# Properties predicted by machine learning

formula	space group	case	functional	remark	result
HfO2	Pca2_1	Ni substituting for Hf	ML-DFT-HSE06	further charges may be stable	(0/1-) acceptor level above the valence band 1.00 eV
Ti6MoMn5	Immm	-	ML-DFT-r2SCAN	-	predicted energy band gap 0.00 eV
CuPd(110)–La2SiO5(100) (X1 oxyorthosilicate structure) interface	-	-	ML-r2SCAN+rVV10	this method failed a lab check	W_sep 1.12 J/m²
CaPt5	Pm-3m	-	ML-DFT-r2SCAN	-	plasma energy ħω_p 5.17 eV
ordered Ga0.5Al0.5Sb	R3m	-	ML-r2SCAN+rVV10	-	predicted energy band gap 0.71 eV
AlN/Mg0.1875Zn0.8125O on Al0.0625Ga0.9375N(10−10)	-	-	ML-HSE06+SOC	this method failed a lab check	conduction band offset of the second layer with respect to the first layer -1.31 eV
a-Ni–Sn–Ge (49 at.% Ni, 33 at.% Sn and 18 at.% Ge)	-	-	ML-DFT-r2SCAN	a learned potential made the glass	static relative permittivity εr 19.1
melt-quenched amorphous SiBN (atomic ratio Si:B:N = 33:34:33, density 2.561 g/cm³)	-	-	ML-r2SCAN+rVV10	a learned potential made the glass	elastic modulus (E) 193 GPa
ZrSiSe contact to ZrS2 monolayer	-	-	ML-r2SCAN+rVV10 with HSE06 band edges	this method failed a lab check	n-type barrier height 0.28 eV
Mo3C2	P4/mbm	-	ML-DFT-r2SCAN	-	bulk modulus B0 324 GPa
La3RhPd2In2As	Amm2	-	ML-DFT-r2SCAN	-	ΔHf -0.99 eV per atom
Sr2CaH6	P-62m	neutral Sr vacancy, Sr-rich	ML-DFT-r2SCAN	-	energy of formation 5.15 eV
Na3Tl(BO3)2	P2_1/c	at 300 K	ML-DFT-r2SCAN	-	monoisotopic lattice thermal conductivity 1.36 W/(m K)
Cs2SiH5F	I4mm	(103) surface	ML-DFT-r2SCAN	-	ionisation energy 4.25 eV
MgO(100) grown on Cu2ZnGeTe4(100)	-	-	ML-r2SCAN+rVV10 with HSE06 band edges	-	valence band offset of the film with respect to the substrate -1.42 eV
Mo3Ba on amorphous HfSiO4 with 2 O/nm² between them	-	-	ML-DFT-r2SCAN	a learned potential made the glass	unrelaxed interfacial separation energy per unit area 1.97 J/m²
Se2Ge3	Pbcn	-	ML-DFT-r2SCAN	-	average electron effective mass 0.30 m₀
MoB on 4H-SiC(0001)	-	-	ML-r2SCAN with HSE06 band edges	this method failed a lab check	n-type barrier height 1.26 eV
Sr2Zr3O8	C2/m	-	ML-DFT-r2SCAN	-	ε_inf 3.67
melt-quenched amorphous In–Ge–Te (46 at.% In, 11 at.% Ge and 43 at.% Te)	-	-	ML-r2SCAN+rVV10	a learned potential made the glass	elastic modulus (E) 32.7 GPa
YbNp(PO4)2	C2	neutral O vacancy, O-rich	ML-DFT-r2SCAN	-	energy of formation 4.19 eV
Na2MnSi2Se6	I4/mcm	at 300 K	ML-r2SCAN+rVV10	-	monoisotopic lattice thermal conductivity 0.81 W/(m K)
melt-quenched amorphous tin indium silicon oxide (In/(Sn+In+Si) = 0.36, Si/(Sn+In+Si) = 0.26)	-	-	ML-r2SCAN+rVV10	a learned potential made the glass	elastic modulus (E) 101 GPa
Hf2ON2	I4/mmm	-	ML-DFT-r2SCAN	-	average electron effective mass 0.40 m₀